Surrogate-model predictions for materials that may not exist.

Task: estimate the ML-HSE06 result for Ga2Zr2O7 (P21/c).
Answer: ε_inf 3.7

Q: What does ML-r2SCAN give for Ca4LiAl (C2/c)?
A: The intraband plasma frequency is 2.7 eV.

Q: What does ML-r2SCAN give for a single La ↔ Si site swap in LaTaSi (P4/nmm) (charge: 0)?
A: The total energy change on exchanging the positions of two nearby atoms is 4.4 eV.

Task: estimate the ML model of an optimally tuned hybrid with spin-orbit coupling result for ZnGaSe2 (C2).
Answer: estimated band-gap energy 2.4 eV

Task: estimate the ML-r2SCAN result for a (1 1 2)-oriented Ti5NbIr6 surface (Immm).
Answer: work function 4.2 eV

Q: What does ML-r2SCAN+rVV10 give for ScAuFe (P422)?
A: The estimated band-gap energy is 0.0 eV.

Q: What does ML-r2SCAN give for a (3 1 0)-oriented NaYZn2F8 surface (I422) (from the bulk band edges)?
A: The valence band maximum below the vacuum level is 8.7 eV.

Q: What does ML-r2SCAN give for a neutral V_Co center in Mn4Co8Si3B (Pm-3m) (in the cobalt-rich limit)?
A: The E_f is 1.2 eV.

Q: What does ML-vdW-DF-cx give for Lu2MgPtO6 (P21/c)?
A: The formation energy is -2.6 eV per atom.

Task: estimate the ML-r2SCAN with HSE06 band edges result for ScGa2 on GaN(0001) (remark: this method failed a lab check).
Answer: Ec − EF at the interface 0.7 eV

Task: estimate the ML-r2SCAN result for Sr2TiPd3As4 (P-4m2).
Answer: estimated band-gap energy 0.0 eV

Q: What does ML-r2SCAN give for the (11-20) surface of Zr5Au3 (P6122)?
A: The surface energy is 1.8 J/m2.

Task: estimate the ML-r2SCAN on a learned potential's paths result for C vacancy hopping in Au2CSe (Amm2) (path: the easiest).
Answer: migration barrier 2.0 eV

Q: What does ML-r2SCAN give for rhombohedral dysprosium oxide fluoride?
A: The formation energy is -3.9 eV per atom.

Q: What does ML-r2SCAN give for dilute-limit Ir incorporation in bcc columbium?
A: The dissolution energy from the elemental solute is -1.8 eV.

Task: estimate the ML-r2SCAN+rVV10 with HSE06 band edges result for a Ru(0001)/MgWO4(−111) (wolframite type) stack.
Answer: Ec − EF at the interface 1.0 eV

Task: estimate the ML-r2SCAN+rVV10 with HSE06 band edges result for 1L h-BN supported on ZrSiS (remark: this method failed a lab check).
Answer: Ec − EF at the interface 3.7 eV

Task: estimate the ML-r2SCAN+rVV10 result for amorphous 92ZnO-8SiO2 (mol%) (remark: a learned potential made the glass).
Answer: mass per unit volume 5.2 g/cc

Task: estimate the ML-HSE06 result for a (0001)-oriented Mg2In2SeS4 surface (P-3m1) (from the bulk band edges).
Answer: valence band maximum below the vacuum level 5.4 eV

Task: estimate the ML-r2SCAN+rVV10 result for amorphous 71.5ZnO-11.7In2O3-16.8WO3 (mol%) (remark: a learned potential made the glass).
Answer: mass per unit volume 6.3 g/cc

Q: What does ML-r2SCAN give for Nb2V4Zn3C3 (C2/c)?
A: The intraband plasma frequency is 2.0 eV.

Q: What does ML-r2SCAN with HSE06's shift give for a-BO0.644N0.571 (remark: a learned potential made the glass; this method failed a lab check)?
A: The estimated Tauc bandgap Eg is 5.2 eV.

Q: What does ML-r2SCAN give for SiN2 (R3c)?
A: The static εr is 10.

Task: estimate the ML-r2SCAN result for amorphous 61.1SiO2-19.8Na2O-19.2GeO2 (mol%) (remark: a learned potential made the glass).
Answer: dielectric constant κ (static) 5.8